Estimated by a model fitted to DFT

polar orthorhombic HfO2 (Pca21), extra, interstitial nitrogen atom beside a Fe_Hf substitution; ML-estimated HSE06; binding energy (positive if they attract) (Fe_Hf(-2) + N_i(-1) → Fe_Hf–N_i(-3)) -0.04 eV
4H-SiC, F substituting for C in the first coordination shell of the Na_i defect; ML-HSE06; binding energy (positive if they attract) (between neutral defects) 1.96 eV
quartz (SiO2) (P3221), Na on the Si site paired with interstitial O; surrogate HSE06; association energy for Na_Si(+1) + O_i(+1) → Na_Si–O_i(+2) 2.79 eV
monoclinic ZrO2 (P21/c), interstitial Fe atom and the V_O defect on neighbouring sites; ML-predicted HSE06; complex binding energy for total charge +1 0.92 eV